* Fe7Ge6Ru7Pt11 (space group P4/mmm): ML-DFT (r2SCAN) plasma frequency ω_p 2.75 eV
* CaAg11Cd (space group C2/m): ML-DFT (r2SCAN) plasma frequency ω_p 6.04 eV
* Th6Hg7Te6S (space group Pm): ML-r2SCAN+rVV10 plasma frequency ω_p 1.96 eV
* Ba2Rh3PdSb4 (space group P-4m2): ML-DFT (r2SCAN) plasma frequency ω_p 3.86 eV
* MgZnGe (space group Pnma): ML-DFT (r2SCAN) plasma frequency ω_p 3.07 eV
* FeNb4S8 (space group C2/m): ML-r2SCAN+rVV10 plasma frequency ω_p 1.72 eV
* Cr2Os3Mo2 (space group C2/m): ML-DFT (r2SCAN) plasma frequency ω_p 3.90 eV
* FeMo6P4 (space group P-6m2): ML-DFT (r2SCAN) plasma frequency ω_p 2.56 eV
* Mn5Fe2Pd5Pt12 (space group I4/m): ML-DFT (r2SCAN) r2SCAN plasma frequency 3.43 eV
* NbV2Pd2 (space group I4/mmm): ML-DFT (r2SCAN) plasma frequency ω_p 3.69 eV
* Ni3Ir (space group I4/mmm): ML-DFT (r2SCAN) plasma frequency ω_p 5.20 eV
* La5Pd2Si19 (space group Cm): ML-DFT (r2SCAN) plasma frequency ω_p 2.25 eV